Properties predicted by machine learning for materials that may not exist.

When the Si$_{1-x}$Ge$_{x}$ (x = 0.21875)/Ge heterojunction, strained to Ge (110) is calculated with ML-HSE06 + spin-orbit coupling (remark: this method failed a lab check), the conduction band offset (Ge relative to Si$_{0.78125}$Ge$_{0.21875}$) is 0.33 eV. We ran ML-HSE06 + spin-orbit coupling on the ZnSe$_{1-x}$Te$_{x}$ (x = 0.6875)/In$_{0.5}$Ga$_{0.5}$P$_{0.75}$Sb$_{0.25}$ heterojunction, strained to GaAs (001) (remark: this method failed a lab check) and found that its conduction band offset (In$_{0.5}$Ga$_{0.5}$P$_{0.75}$Sb$_{0.25}$ relative to ZnSe$_{0.3125}$Te$_{0.6875}$) is -0.44 eV. When InAs0.5P0.5/GaAs0.9375P0.0625 on InP(001) is calculated with ML-HSE06 + spin-orbit coupling (remark: this method failed a lab check), the conduction band offset (GaAs$_{0.9375}$P$_{0.0625}$ relative to InAs$_{0.5}$P$_{0.5}$) is 0.16 eV. We ran ML-HSE06 + spin-orbit coupling on the GaAs$_{1-x}$Sb$_{x}$ (x = 0.6875)/Al$_{0.25}$Ga$_{0.75}$As$_{0.125}$Sb$_{0.875}$ heterojunction, strained to InAs (110) (remark: this method failed a lab check) and found that its conduction band offset (Al$_{0.25}$Ga$_{0.75}$As$_{0.125}$Sb$_{0.875}$ relative to GaAs$_{0.3125}$Sb$_{0.6875}$) is 0.50 eV. We ran ML-HSE06 + spin-orbit coupling on the AlAs$_{1-x}$Sb$_{x}$ (x = 0.0625)/In$_{x}$Al$_{1-x}$P (x = 0.875) heterojunction, strained to ZnTe (001) (remark: this method failed a lab check) and found that its conduction band offset (In$_{0.875}$Al$_{0.125}$P relative to AlAs$_{0.9375}$Sb$_{0.0625}$) is -0.21 eV. When the In$_{x}$Ga$_{1-x}$As (x = 0.4375)/Al$_{x}$Ga$_{1-x}$As (x = 0.875) heterojunction, strained to GaAs (001) is calculated with ML-HSE06 + spin-orbit coupling (remark: this method failed a lab check), the conduction band offset (Al$_{0.875}$Ga$_{0.125}$As relative to In$_{0.4375}$Ga$_{0.5625}$As) is 0.52 eV. When Hg0.4375Cd0.5625S0.6875Se0.3125/In0.5Al0.5As0.6875Sb0.3125 on In0.375Ga0.625As(001) is calculated with ML-HSE06 + spin-orbit coupling (remark: this method failed a lab check), the conduction band offset (In$_{0.5}$Al$_{0.5}$As$_{0.6875}$Sb$_{0.3125}$ relative to Hg$_{0.4375}$Cd$_{0.5625}$S$_{0.6875}$Se$_{0.3125}$) is 1.11 eV. When ZnSe/GaAs0.125P0.875 on GaP(001) is calculated with ML-HSE06 + spin-orbit coupling (remark: this method failed a lab check), the conduction band offset (GaAs$_{0.125}$P$_{0.875}$ relative to ZnSe) is 0.13 eV. We ran ML-HSE06 + spin-orbit coupling on AlAs0.625Sb0.375/In0.25Ga0.75As0.75Sb0.25 on GaAs0.3125Sb0.6875(001) (remark: this method failed a lab check) and found that its conduction band offset (In$_{0.25}$Ga$_{0.75}$As$_{0.75}$Sb$_{0.25}$ relative to AlAs$_{0.625}$Sb$_{0.375}$) is -0.68 eV. We ran ML-HSE06 + spin-orbit coupling on InAs/AlAs0.6875Sb0.3125 on GaAs(001) (remark: this method failed a lab check) and found that its conduction band offset (AlAs$_{0.6875}$Sb$_{0.3125}$ relative to InAs) is 0.72 eV. When the Ge/AlAs$_{1-x}$Sb$_{x}$ (x = 0.25) heterojunction, strained to Ge (001) is calculated with ML-HSE06 + spin-orbit coupling (remark: this method failed a lab check), the conduction band offset (AlAs$_{0.75}$Sb$_{0.25}$ relative to Ge) is -0.08 eV. When In0.125Al0.1875Ga0.6875As0.5625P0.4375/In0.25Al0.75P on GaAs(110) is calculated with ML-HSE06 + spin-orbit coupling (remark: this method failed a lab check), the conduction band offset (In$_{0.25}$Al$_{0.75}$P relative to In$_{0.125}$Al$_{0.1875}$Ga$_{0.6875}$As$_{0.5625}$P$_{0.4375}$) is -0.22 eV. When the In$_{x}$Ga$_{1-x}$As (x = 0.25)/Al$_{x}$Ga$_{1-x}$P (x = 0.1875) heterojunction, strained to Ge (110) is calculated with ML-HSE06 + spin-orbit coupling (remark: this method failed a lab check), the conduction band offset (Al$_{0.1875}$Ga$_{0.8125}$P relative to In$_{0.25}$Ga$_{0.75}$As) is 0.32 eV. When the InAs/GaAs$_{1-x}$Sb$_{x}$ (x = 0.375) heterojunction, strained to GaSb (001) is calculated with ML-HSE06 + spin-orbit coupling (remark: this method failed a lab check), the conduction band offset (GaAs$_{0.625}$Sb$_{0.375}$ relative to InAs) is 0.34 eV. When the Al$_{x}$Ga$_{1-x}$P (x = 0.8125)/In$_{x}$Al$_{1-x}$P (x = 0.625) heterojunction, strained to In$_{0.25}$Ga$_{0.75}$As (001) is calculated with ML-HSE06 + spin-orbit coupling (remark: this method failed a lab check), the conduction band offset (In$_{0.625}$Al$_{0.375}$P relative to Al$_{0.8125}$Ga$_{0.1875}$P) is 0.52 eV. We ran ML-HSE06 + spin-orbit coupling on InP/GaAs0.125P0.875 on InP(001) (remark: this method failed a lab check) and found that its conduction band offset (GaAs$_{0.125}$P$_{0.875}$ relative to InP) is 0.04 eV. When the In$_{0.3125}$Al$_{0.6875}$As$_{0.25}$P$_{0.75}$/Si$_{1-x}$Ge$_{x}$ (x = 0.78125) heterojunction, strained to GaAs (001) is calculated with ML-HSE06 + spin-orbit coupling (remark: this method failed a lab check), the conduction band offset (Si$_{0.21875}$Ge$_{0.78125}$ relative to In$_{0.3125}$Al$_{0.6875}$As$_{0.25}$P$_{0.75}$) is 0.01 eV. We ran ML-HSE06 + spin-orbit coupling on the In$_{0.1875}$Ga$_{0.8125}$As$_{0.6875}$Sb$_{0.3125}$/GaAs$_{1-x}$Sb$_{x}$ (x = 0.9375) heterojunction, strained to ZnTe (001) (remark: this method failed a lab check) and found that its conduction band offset (GaAs$_{0.0625}$Sb$_{0.9375}$ relative to In$_{0.1875}$Ga$_{0.8125}$As$_{0.6875}$Sb$_{0.3125}$) is 0.55 eV. When the CdSe/In$_{x}$Al$_{1-x}$P (x = 0.6875) heterojunction, strained to InP (001) is calculated with ML-HSE06 + spin-orbit coupling (remark: this method failed a lab check), the conduction band offset (In$_{0.6875}$Al$_{0.3125}$P relative to CdSe) is 0.80 eV. When the Zn$_{x}$Cd$_{1-x}$Se (x = 0.3125)/GaAs$_{1-x}$Sb$_{x}$ (x = 0.75) heterojunction, strained to InP (001) is calculated with ML-HSE06 + spin-orbit coupling (remark: this method failed a lab check), the conduction band offset (GaAs$_{0.25}$Sb$_{0.75}$ relative to Zn$_{0.3125}$Cd$_{0.6875}$Se) is 0.51 eV. We ran ML-HSE06 + spin-orbit coupling on the Al$_{0.0625}$Ga$_{0.9375}$As$_{0.5}$P$_{0.5}$/In$_{x}$Ga$_{1-x}$P (x = 0.5625) heterojunction, strained to In$_{0.5}$Ga$_{0.5}$As (001) (remark: this method failed a lab check) and found that its conduction band offset (In$_{0.5625}$Ga$_{0.4375}$P relative to Al$_{0.0625}$Ga$_{0.9375}$As$_{0.5}$P$_{0.5}$) is -0.02 eV. When the AlAs$_{1-x}$Sb$_{x}$ (x = 0.9375)/Al$_{x}$Ga$_{1-x}$Sb (x = 0.9375) heterojunction, strained to GaSb (001) is calculated with ML-HSE06 + spin-orbit coupling (remark: this method failed a lab check), the conduction band offset (Al$_{0.9375}$Ga$_{0.0625}$Sb relative to AlAs$_{0.0625}$Sb$_{0.9375}$) is 0.01 eV. When the ZnS$_{1-x}$Se$_{x}$ (x = 0.0625)/AlAs$_{1-x}$P$_{x}$ (x = 0.5625) heterojunction, strained to Zn$_{0.5}$Mg$_{0.5}$S (110) is calculated with ML-HSE06 + spin-orbit coupling (remark: this method failed a lab check), the conduction band offset (AlAs$_{0.4375}$P$_{0.5625}$ relative to ZnS$_{0.9375}$Se$_{0.0625}$) is -0.25 eV. When the GaAs$_{1-x}$Sb$_{x}$ (x = 0.5625)/In$_{0.25}$Al$_{0.75}$P$_{0.875}$Sb$_{0.125}$ heterojunction, strained to InAs (001) is calculated with ML-HSE06 + spin-orbit coupling (remark: this method failed a lab check), the conduction band offset (In$_{0.25}$Al$_{0.75}$P$_{0.875}$Sb$_{0.125}$ relative to GaAs$_{0.4375}$Sb$_{0.5625}$) is 0.17 eV. When the GaAs/Al$_{0.3125}$Ga$_{0.6875}$P$_{0.6875}$Sb$_{0.3125}$ heterojunction, strained to In$_{0.425}$Ga$_{0.575}$As (110) is calculated with ML-HSE06 + spin-orbit coupling (remark: this method failed a lab check), the conduction band offset (Al$_{0.3125}$Ga$_{0.6875}$P$_{0.6875}$Sb$_{0.3125}$ relative to GaAs) is 0.56 eV. We ran ML-HSE06 + spin-orbit coupling on GaAs/Al0.1875Ga0.8125As0.125P0.875 on AlP(001) (remark: this method failed a lab check) and found that its conduction band offset (Al$_{0.1875}$Ga$_{0.8125}$As$_{0.125}$P$_{0.875}$ relative to GaAs) is -0.03 eV. We ran ML-HSE06 + spin-orbit coupling on Hg0.25Mg0.75Se/Hg0.375Mg0.625S0.4375Te0.5625 on MgSe0.5625Te0.4375(001) (remark: this method failed a lab check) and found that its conduction band offset (Hg$_{0.375}$Mg$_{0.625}$S$_{0.4375}$Te$_{0.5625}$ relative to Hg$_{0.25}$Mg$_{0.75}$Se) is 0.00 eV. When the GaN/Mg$_{0.25}$Cd$_{0.0625}$Zn$_{0.6875}$O heterojunction, strained to GaN (0001) is calculated with ML-HSE06 + spin-orbit coupling (remark: this method failed a lab check), the conduction band offset (Mg$_{0.25}$Cd$_{0.0625}$Zn$_{0.6875}$O relative to GaN) is -0.23 eV. We ran ML-HSE06 + spin-orbit coupling on the InAs$_{1-x}$P$_{x}$ (x = 0.875)/Al$_{x}$Ga$_{1-x}$Sb (x = 0.3125) heterojunction, strained to InP (110) (remark: this method failed a lab check) and found that its conduction band offset (Al$_{0.3125}$Ga$_{0.6875}$Sb relative to InAs$_{0.125}$P$_{0.875}$) is 0.51 eV. We ran ML-HSE06 + spin-orbit coupling on In0.25Al0.0625Ga0.6875Sb/Al0.5625Ga0.4375As0.4375Sb0.5625 on GaSb(001) (remark: this method failed a lab check) and found that its conduction band offset (Al$_{0.5625}$Ga$_{0.4375}$As$_{0.4375}$Sb$_{0.5625}$ relative to In$_{0.25}$Al$_{0.0625}$Ga$_{0.6875}$Sb) is 0.18 eV. When the CdS/Al$_{x}$Ga$_{1-x}$As (x = 0.5625) heterojunction, strained to Zn$_{0.8125}$Mg$_{0.1875}$Se (001) is calculated with ML-HSE06 + spin-orbit coupling (remark: this method failed a lab check), the conduction band offset (Al$_{0.5625}$Ga$_{0.4375}$As relative to CdS) is 1.09 eV. When the GaAs$_{1-x}$Sb$_{x}$ (x = 0.875)/GaAs$_{1-x}$Sb$_{x}$ (x = 0.8125) heterojunction, strained to GaAs (001) is calculated with ML-HSE06 + spin-orbit coupling (remark: this method failed a lab check), the conduction band offset (GaAs$_{0.1875}$Sb$_{0.8125}$ relative to GaAs$_{0.125}$Sb$_{0.875}$) is 0.01 eV.